Values estimated by a neural network for real and hypothetical materials (not first-principles results).

[ML-r2SCAN+U and HSE06] Ba2ZnV2O8 (P-1): high-frequency relative permittivity = 3.41
[ML-r2SCAN] RbThF5 (C2/c, No. 15): high-frequency relative permittivity = 2.26
[ML-HSE06] Ni2FeO4 (Imma, No. 74): high-frequency relative permittivity = 6.47
[ML-HSE06] CaTi2F10 (P4/mmm): high-frequency relative permittivity = 2.15
[ML-r2SCAN] Sr2LaPaO6 (P-6m2, No. 187): high-frequency relative permittivity = 3.87
[ML-HSE06] K2NaGaSb2 (Ibam, No. 72): high-frequency relative permittivity = 7.29
[ML-r2SCANh] YAgO2 (R-3m, No. 166): high-frequency relative permittivity = 4.23
[ML-r2SCAN] MgCd2Se3 (Imm2, No. 44): r2SCAN electronic dielectric constant = 5.54
[ML-r2SCAN] Ag2CdSiO4 (P213, No. 198): high-frequency relative permittivity = 4.32
[ML-r2SCAN] ZrZn3SiSeO6 (Fmmm, No. 69): r2SCAN electronic dielectric constant = 4.44
[ML-r2SCAN] TiAlInB2O8 (P1): high-frequency relative permittivity = 3.98
[ML-HSE06, on the structure from r2SCAN] ScSbO4 (P2/c, No. 13): high-frequency dielectric constant (HSE06) = 3.92
[ML-r2SCAN] SnMnScSe3 (P21/m, No. 11): high-frequency relative permittivity = 10.3
[ML-r2SCAN and r2SCAN+rVV10] SV2O6 (C2/c, No. 15): high-frequency relative permittivity = 4.69
[ML-r2SCAN] Sr5Ca5As4O4 (Cmc21, No. 36): high-frequency relative permittivity = 6.08
[ML-r2SCAN] Ga6S7 (P21/m): high-frequency relative permittivity = 7.50
[ML-r2SCAN+U and HSE06] CaCdAu4F16 (P-6m2, No. 187): high-frequency relative permittivity = 2.54
[ML-r2SCAN] RbNa2As (Pmmn): r2SCAN electronic dielectric constant = 6.33
[ML-r2SCAN] Rb2C2O4 (Pbam): r2SCAN electronic dielectric constant = 2.37
[ML-r2SCAN] Sr9HfZr3Ge2O21 (P21): high-frequency relative permittivity = 3.83
[ML-r2SCAN] Ca3CuSbSe2S2 (P-1, No. 2): r2SCAN electronic dielectric constant = 7.98
[ML-HSE06] MgSiAlTe2Se2 (P1): high-frequency relative permittivity = 5.97
[ML-r2SCAN+U and HSE06] LiSi2Ni5O11 (R3, No. 146): high-frequency relative permittivity = 5.26
[ML-r2SCAN] Ta3P3I3Br3Cl8O2 (P-1, No. 2): r2SCAN electronic dielectric constant = 3.64
[ML-r2SCAN] Hf3Be6PO14 (P1, No. 1): high-frequency relative permittivity = 3.88
[ML-HSE06] CsGaMo3SeS8 (Pm): high-frequency relative permittivity = 6.77
[ML-r2SCAN] CaPb2O3 (Pnma): r2SCAN electronic dielectric constant = 5.19
[ML-r2SCAN] K3Nb3GaRh3F30 (P-4, No. 81): r2SCAN electronic dielectric constant = 2.46
[ML-r2SCAN and HSE06] CaCdSeS (P3m1, No. 156): high-frequency relative permittivity = 4.70
[ML-r2SCAN] NaBa4SbTe3 (P3m1, No. 156): r2SCAN electronic dielectric constant = 5.92
[ML-r2SCANh] Mn2PN3 (Cmc21, No. 36): high-frequency relative permittivity = 7.09
[ML-HSE06] Sr9Sb4S15 (R3m, No. 160): high-frequency relative permittivity = 5.43